Estimates from a network trained on simulations for known or invented materials (not first-principles results)

When a-Ta0.43Ti0.36Sc0.21O2.11 is calculated with ML-DFT-r2SCAN (remark: a learned potential made the glass), the formation energy per atom is -2.9 eV/atom.
When a-Se44Si56 is calculated with ML-r2SCAN+D3 (remark: a learned potential made the glass), the formation energy per atom is -0.3 eV/atom.
When a-Ga18Ge11Se47Si24 is calculated with ML-r2SCAN+D3 (remark: a learned potential made the glass), the formation energy per atom is -0.3 eV/atom.
When a-SiScTiOxNy (Si:Sc:Ti = 66:20:14, O:N = 94:6) is calculated with ML-DFT-r2SCAN (remark: a learned potential made the glass), the formation energy per atom is -2.9 eV/atom.
When amorphous Ga28Si18Te54 is calculated with ML-r2SCAN+D3 (remark: a learned potential made the glass), the formation energy per atom is -0.2 eV/atom.
When amorphous Si74Al16Y10 oxynitride with 18% N is calculated with ML-DFT-r2SCAN (remark: a learned potential made the glass), the formation energy per atom is -2.6 eV/atom.
When amorphous Si74Ti19La7 oxynitride with 17% N is calculated with ML-DFT-r2SCAN (remark: a learned potential made the glass), the formation energy per atom is -2.6 eV/atom.
We ran ML-DFT-r2SCAN on a-AlSiOxNy (Al:Si = 55:45, O:N = 85:15) (remark: a learned potential made the glass) and found that its formation energy per atom is -2.7 eV/atom.
We ran ML-DFT-r2SCAN on a-SiScTiOxNy (Si:Sc:Ti = 66:26:8, O:N = 81:19) (remark: a learned potential made the glass) and found that its formation energy per atom is -2.7 eV/atom.
When a-As48Ga31Ge14Sb7 is calculated with ML-r2SCAN+D3 (remark: a learned potential made the glass), the formation energy per atom is -0.3 eV/atom.
We ran ML-DFT-r2SCAN on amorphous Si71Sc18Y11 oxide (remark: a learned potential made the glass) and found that its formation energy per atom is -3.1 eV/atom.
We ran ML-DFT-r2SCAN on a-SiYOxNy (Si:Y = 59:41, O:N = 70:30) (remark: a learned potential made the glass) and found that its formation energy per atom is -2.7 eV/atom.
We ran ML-DFT-r2SCAN on a-La0.5Y0.35Ti0.08Si0.07O1.575 (remark: a learned potential made the glass) and found that its formation energy per atom is -3.5 eV/atom.
When amorphous Y59Si41 oxynitride with 37% N is calculated with ML-DFT-r2SCAN (remark: a learned potential made the glass), the formation energy per atom is -2.7 eV/atom.
When a-As18Ge47Te35 is calculated with ML-r2SCAN+D3 (remark: a learned potential made the glass), the formation energy per atom is 0.1 eV/atom.
We ran ML-DFT-r2SCAN on a-Ga0.92Al0.08O1.5 (remark: a learned potential made the glass) and found that its formation energy per atom is -2.3 eV/atom.
When a-Ge33Sb20Se12Te35 is calculated with ML-r2SCAN+D3 (remark: a learned potential made the glass), the formation energy per atom is 0.0 eV/atom.
When a-SiYTiOxNy (Si:Y:Ti = 81:16:3, O:N = 62:38) is calculated with ML-DFT-r2SCAN (remark: a learned potential made the glass), the formation energy per atom is -2.3 eV/atom.
When a-Ge42Se44Si6Te8 is calculated with ML-r2SCAN+D3 (remark: a learned potential made the glass), the formation energy per atom is -0.1 eV/atom.
We ran ML-DFT-r2SCAN on a-Si0.72Al0.25Sc0.03O1.86 (remark: a learned potential made the glass) and found that its formation energy per atom is -3.0 eV/atom.
When a-Si0.83Ti0.17O2 is calculated with ML-DFT-r2SCAN (remark: a learned potential made the glass), the formation energy per atom is -2.9 eV/atom.
We ran ML-DFT-r2SCAN on amorphous Al44Si41La15 oxide (remark: a learned potential made the glass) and found that its formation energy per atom is -3.1 eV/atom.
When a-Sb7Se27Si17Te49 is calculated with ML-r2SCAN+D3 (remark: a learned potential made the glass), the formation energy per atom is -0.1 eV/atom.
We ran ML-r2SCAN+D3 on a-S36Sb9Se52Si3 (remark: a learned potential made the glass) and found that its formation energy per atom is 0.0 eV/atom.